Calculated results with some random noise added

approximate HSE06 predicts that a complex of Y at a site normally held by Zr and one H atom in an interstitial position at nearest-neighbour separation in HfZrO4 [Pc] (an ordered alloy) has an energy of the 0/-2 transition below the conduction band bottom of 1.63 eV.